A fitted model's guesses for materials that may not exist.

With ML-r2SCAN, we obtain for Pd3Zn2Al14Mn21 (Cmce) a shear modulus of elasticity of 63 GPa. Calculations on Pd9Zn10 (Immm) with ML-r2SCAN yield a shear modulus of elasticity of 51 GPa. With ML-r2SCAN, we obtain for SrMg3Zn2Ga2Au (I4/mmm) a shear modulus of elasticity of 33.6 GPa. With ML-r2SCAN, we obtain for ZnK2H4 (Pnma) a shear modulus of elasticity of 12.6 GPa.